Al2Zn2GaSi4S in P4/mmm, Si and Zn on each other's sites, charge: 0 by ML-DFT (r2SCAN) → energy to exchange two nearby atoms 0.45 eV
ZrO(CO3) in Pbca, No. 61, paired Zr-on-O and O-on-Zr antisites, charge: 0 by ML-r2SCAN+rVV10 → energy to exchange two nearby atoms 10.60 eV
MgHfIrGa in F-43m, Ga and Ir on each other's sites, charge: 0 by ML-DFT (r2SCAN) → energy to exchange two nearby atoms 0.92 eV
ThCo in P6_3/mmc, No. 194, paired Co-on-Th and Th-on-Co antisites, charge: 0 by ML-DFT (r2SCAN) → energy to exchange two nearby atoms 5.29 eV